Neural-network predictions (not simulated directly):

[ML-HSE06] Hf3GeSi2O12 [I41/a, #88]: estimated band gap E_g = 6.51 eV
[ML-HSE06] dipotassium selenide (K2Se) [Fm-3m, #225]: estimated band gap E_g = 3.02 eV
[ML-HSE06] Pd4In3NpS8 [P-6c2, #188]: estimated band gap E_g = 0.00 eV
[ML-HSE06] Zn2Ti3O8 [Pm]: estimated band gap E_g = 4.07 eV
[ML-HSE06] LiAgGeO2 [Cm, #8]: estimated band gap E_g = 0.57 eV
[ML-HSE06] Ag2MnO2(PO4) [C2/m]: estimated band gap E_g = 0.89 eV
[ML-HSE06] K3Ni2SbO6 [P6322, #182]: estimated band gap E_g = 4.22 eV
[ML-HSE06] Ca10Sc25Te4As25S6 [I4/mmm, #139]: estimated band gap E_g = 0.00 eV
[ML-DD-RSH-CAM with spin-orbit coupling] LaMg3P3 [R3, #146]: estimated band gap E_g = 1.91 eV
[ML-HSE06] Na8Ti5O14 [P-1, #2]: estimated band gap E_g = 5.07 eV
[ML-HSE06] Y8RuSi7O28 [Cm, #8]: estimated band gap E_g = 2.75 eV
[ML-HSE06+D3] Cs3KRb8Te6S2 [R3, #146]: estimated band gap E_g = 2.18 eV
[ML-HSE06] NpTi3Mo2P6O26 [P-1, #2]: estimated band gap E_g = 1.54 eV
[ML-HSE06] TbInF4 [Cm, #8] (remark: 4f levels left out): estimated band gap E_g = 3.12 eV
[ML-HSE06] Mg4ScS5 [I4/mmm, #139]: estimated band gap E_g = 0.00 eV
[ML-HSE06] Rb3NaPb2F9 [P-3m1, #164]: estimated band gap E_g = 0.00 eV
[ML-HSE06] Ca16PtS15 [Im-3m, #229]: estimated band gap E_g = 3.07 eV
[ML-HSE06] RbK2Na9Nb12O24 [P-31m, #162]: estimated band gap E_g = 2.00 eV
[ML-DD-r2SCANH with spin-orbit coupling] CdAlAsSe [Pmn21, #31]: estimated band gap E_g = 2.24 eV
[ML-HSE06] Ba2HgO3 [P21/c, #14]: estimated band gap E_g = 3.66 eV
[ML-HSE06] RuIrO3 [P21/c, #14]: estimated band gap E_g = 0.42 eV
[ML-G0W0 with spin-orbit coupling] Ba3SrZr3TiO12 [P1, #1]: estimated band gap E_g = 4.52 eV
[ML-HSE06] K5Zn6H17 [Fm-3m, #225]: estimated band gap E_g = 3.78 eV
[ML-HSE06] Fr2PbZn3F12 [R-3m, #166]: estimated band gap E_g = 3.82 eV
[ML-HSE06] Au5Zn4Bi [P4/mmm]: estimated band gap E_g = 0.00 eV
[ML-HSE06] AgCrSnS3 [Cmcm, #63]: estimated band gap E_g = 1.26 eV
[ML-HSE06] NbSbO4 [Pnna, #52]: estimated band gap E_g = 3.73 eV
[ML-HSE06] CuPdTe3 [P21/m, #11]: estimated band gap E_g = 0.00 eV
[ML-GW (G0W0@r2SCAN)] ZnSnSbP [Cc, #9]: estimated band gap E_g = 0.92 eV
[ML-HSE06] KRb2NaH12C12O14 [P21/c]: estimated band gap E_g = 4.45 eV
[ML-HSE06] MgNiAs2 [Imma, #74]: estimated band gap E_g = 0.00 eV
[ML-HSE06] ScAl2Ga2AgSe6 [Cm]: estimated band gap E_g = 1.44 eV